Learned estimates of DFT results for materials that may not exist (not first-principles results).

ML-r²SCAN on a learned potential's paths predicts that interstitial In diffusion in monoclinic Al2In2As3N (space group C2) (ion charge: 3, path: the easiest) has a migration energy of 0.71 eV.